Crystal & Symmetry & System & Functional & Remark & Result \\
\hline
ordered NbSn$_{0.5}$Ge$_{0.5}$Ru$_2$ & P2$_1$/m & - & ML-r²SCAN & - & rigidity modulus 84 GPa \\
Dy$_2$V$_5$P$_3$O$_{20}$ & C2/m & - & ML-r2SCAN+U & without LO-TO splitting & top zone-centre optical mode 1112 cm^-1 \\
germanium/In$_{0.4375}$Ga$_{0.5625}$As$_{0.9375}$Sb$_{0.0625}$ heterojunction (substrate: Si$_{0.375}$Ge$_{0.625}$(001)) & - & - & ML-HSE06 + spin-orbit coupling & this method failed a lab check & conduction band step from the first layer to the second layer -0.38 eV \\
Mg2N3 & C2/m & N vacancy & ML-DD-RSH-CAM & further charges may be stable & trap level E$_t$ − E$_v$ (0/+1) 2.17 eV \\
HgAuTe$_2$ & C2/m & V$_\text{Te}^{×}$, Te-rich & ML-r²SCAN & - & defect formation energy 0.88 eV \\
Pu3CrPd2O3 & Pmm2 & - & ML-r2SCAN+rVV10 & - & Drude plasma frequency 1.58 eV \\
NbZnAl$_2$ & P2$_1$/c & - & ML-r²SCAN & - & Drude plasma frequency 3.52 eV \\
SrCa5O6 & C2/m & N on O's site & ML-HSE06 & further charges may be stable & trap level E$_t$ − E$_v$ (0/+1) 1.05 eV \\
CrBe$_2$B$_2$ & I4/mmm & - & ML-r²SCAN & - & Drude plasma frequency 3.75 eV \\
zirconium nitride chloride monolayer supported on cadmium(10$\bar{1}$0) & - & - & ML-r2SCAN+rVV10 with HSE06 band edges & this method failed a lab check & barrier height Φ$_{Bn}$ 0.16 eV \\
amorphous Ga0.8Sr0.2O1.4 on GaSb & - & - & ML-r2SCAN with hybrid band edges & a learned potential made the glass; this method failed a lab check & conduction band discontinuity (barrier for electrons) 0.53 eV \\
vanadium diarsenide & C2/m & (113) facet & ML-r2SCAN+rVV10 & - & E$_{vac}$ − E$_F$ 4.95 eV \\
Co4 Dy1 In8 & I4/mmm & - & ML-revTPSS & 4f levels left out & estimated bandgap 0.00 eV \\
hexagonal PtSn(10$\bar{1}$1)/cubic sodium bromide (100) interface & - & - & ML-r2SCAN+rVV10 with HSE06 band edges & this method failed a lab check & barrier height Φ$_{Bn}$ 2.24 eV \\
YMo$_{16}$O$_{44}$ & P1 & (010) facet, from the bulk band edges & ML-r2SCAN+U & - & E$_{vac}$ − E$_{VBM}$ 6.58 eV \\
V$_4$Cu$_8$Ni$_3$Ir$_9$ & P6$_3$mc & - & ML-r²SCAN & - & Drude plasma frequency 2.43 eV \\
BeGaSnP$_3$ & Cc & - & ML-r2SCAN+rVV10 & - & heat of formation -0.36 eV/atom \\
amorphous 88.8SiO$_2$·9.2MgO·2B$_2$O$_3$ & - & - & ML-r2SCAN with HSE06's shift & a learned potential made the glass; this method failed a lab check & estimated optical band gap (Tauc) 7.29 eV \\
a-Ge$_{50}$Te$_{34}$Se$_{16}$ & - & - & ML-r2SCAN+rVV10 & a learned potential made the glass & formation energy E$_f$ 0.02 eV/atom \\
a-Ge$_9$Si$_{20}$S$_{71}$ & - & - & ML-r2SCAN+D3 & a learned potential made the glass & estimated energy gap excluding band tails 2.70 eV \\
SrRh$_2$O$_4$ & Fd$\bar{3}$m & - & ML-r²SCAN & - & static ε$_r$ 11.0 \\
ordered Ba$_{1.5}$Sr$_{1.5}$HfO$_5$ & P4/mbm & (001) facet, from the bulk band edges & ML-HSE06 & - & E$_{vac}$ − E$_{VBM}$ 3.60 eV \\
cubic silver chloride (100) on a monoclinic tricalcium tungstate (001) substrate & - & - & ML-r2SCAN+rVV10 with HSE06 band edges & - & valence band step from the substrate to the film 1.23 eV \\
In$_{0.25}$Al$_{0.75}$Sb/indium antimonide heterojunction (substrate: GaSb(110)) & - & - & ML-HSE06 + spin-orbit coupling & this method failed a lab check & valence band step from the second layer to the first layer -0.55 eV \\
Ti$_3$SiN & Pnma & - & ML-r²SCAN & - & plasma energy ħω_p (r2SCAN) 3.04 eV \\
4H-SiC covered by amorphous Ga$_{0.6}$Al$_{0.4}$O$_{1.5}$ & - & - & ML-r2SCAN with hybrid band edges & a learned potential made the glass; this method failed a lab check & conduction band discontinuity (barrier for electrons) -0.46 eV \\
amorphous La0.8Er0.2O1.5 on GaN & - & - & ML-r2SCAN with hybrid band edges & a learned potential made the glass; this method failed a lab check; 4f levels left out & conduction band discontinuity (barrier for electrons) 1.64 eV \\
orthorhombic SrSi$_6$N$_8$(010) on a trigonal BaMg$_2$P$_2$(0001) substrate & - & - & ML-r2SCAN+rVV10 with HSE06 band edges & - & valence band step from the substrate to the film -0.84 eV \\
SrIr4Bi4 & P42/n & (310) surface & ML-PBEsol & - & E$_{vac}$ − E$_F$ 3.98 eV \\
ZrCo$_2$Sn$_3$ & Cmmm & - & ML-r²SCAN & - & estimated bandgap 0.00 eV \\
KNaZrO$_3$ & P4$_2$/nmc & (001) facet & ML-r²SCAN & - & surface energy 0.53 J/m2 \\
Be$_2$BAsSeS & P3m1 & - & ML-HSE06 & - & estimated bandgap 2.38 eV \\